# ML estimates for real and hypothetical materials

[ML-r2SCAN+rVV10] CuSrBaH5 (Ama2): estimated electronic band gap = 1.89 eV
[ML-r2SCAN] SbMn3 (Pm-3m), interchange of one Mn atom and one Sb atom, charge: 0: formation energy of a pair of neighbouring anti-site defects = 1.75 eV